Surrogate-model predictions

{"formula": "WC-type ZrTe(11-20) grown on antifluorite Rh2P(100)", "xc": "ML-estimated r2SCAN+rVV10", "separation work [J/m²]": 3.34}
{"formula": "cubic Fe(110) grown on monoclinic Ni3Sn4(001)", "xc": "ML-estimated r2SCAN+rVV10", "separation work [J/m²]": 3.26}
{"formula": "fcc Cu(111) grown on β-Mg2V2O7(001)", "xc": "ML-estimated r2SCAN+rVV10", "remark": "this method failed a lab check: work of separation", "separation work [J/m²]": 0.76}
{"formula": "rhombohedral Ca2PI(10-14) grown on antifluorite Mg2Si(110)", "xc": "ML-estimated r2SCAN+rVV10", "separation work [J/m²]": 0.9}
{"formula": "Pm-3m VTc(110) on C2/m Ta2Te3(20-1)", "xc": "ML-estimated r2SCAN+rVV10", "separation work [J/m²]": 1.68}
{"formula": "cubic TiW(110) [bcc (110)] grown on rhombohedral Bi(01-12)", "xc": "ML-estimated r2SCAN+rVV10", "separation work [J/m²]": 2.55}
{"formula": "cubic LaTe(100) grown on tetragonal Mo2B(101)", "xc": "ML-estimated r2SCAN+rVV10", "separation work [J/m²]": 2.34}
{"formula": "ilmenite-type MgTiO3(0001) with a CuAu(101) overlayer", "xc": "ML-estimated r2SCAN+rVV10", "remark": "this method failed a lab check: a work of adhesion's change between two substrates", "ideal work of separation (W_sep) [J/m²]": 0.81}
{"formula": "fcc Th(111) grown on hexagonal TaB2(0001)", "xc": "ML-estimated r2SCAN+rVV10", "separation work [J/m²]": 4.09}
{"formula": "R-3 Mo3Te4(10-11) on P212121 BeO2H2(001)", "xc": "ML-estimated r2SCAN+rVV10", "remark": "this method failed a lab check: work of separation", "separation work [J/m²]": 0.28}
{"formula": "hexagonal MoC(10-10) grown on cubic SnTe(100)", "xc": "ML-estimated r2SCAN+rVV10", "remark": "this method failed a lab check: work of separation", "separation work [J/m²]": 1.25}
{"formula": "MAX-phase Ti2AlN(0001) grown on monoclinic BiVO4(11-1)", "xc": "ML-estimated r2SCAN+rVV10", "remark": "this method failed a lab check: work of separation", "separation work [J/m²]": 3.95}
{"formula": "orthorhombic ScGe(010) grown on cubic NaCl(110)", "xc": "ML-estimated r2SCAN+rVV10", "remark": "this method failed a lab check: work of separation", "separation work [J/m²]": 0.47}
{"formula": "Pm-3m YAg(110) on R-3 ZnPtF6(01-12)", "xc": "ML-estimated r2SCAN+rVV10", "remark": "this method failed a lab check: work of separation", "separation work [J/m²]": 5.61}
{"formula": "cubic LiZn(100) grown on C15 YNi2(111)", "xc": "ML-estimated r2SCAN+rVV10", "separation work [J/m²]": 2.24}
{"formula": "VSi-terminated A15-type V3Si(001) with a Mo(110) overlayer", "xc": "ML-estimated r2SCAN+rVV10", "remark": "this method has passed no lab check, and failed one on pairs that react", "ideal work of separation (W_sep) [J/m²]": 5.11}